ML estimates for possibly hypothetical materials

| Formula | Space group | Functional | Electron-phonon resistivity at 300 K [μΩ·cm] |
|---|---|---|---|
| AuCu2InNi3Pt9 | I4/m | ML-DFT-r2SCAN | 18.1 |
| Hg3Bi2Sb2 | R3m | ML-DFT-r2SCAN | 93 |
| CCo2In3Y8 | P-6 | ML-DFT-r2SCAN | 154 |
| In3N2Pt | Cm | ML-DFT-PBEsol | 34.8 |
| K2Pt2Ge | P-3m1 | ML-DFT-r2SCAN | 19.0 |
| N3TiV2 | C2/m | ML-DFT-r2SCAN | 59 |
| AuBiCu4In6Sr2 | R-3m | ML-PBEsol + spin-orbit coupling | 24.7 |
| Pd2Sn2Th | I4/mmm | ML-PBEsol + spin-orbit coupling | 26.9 |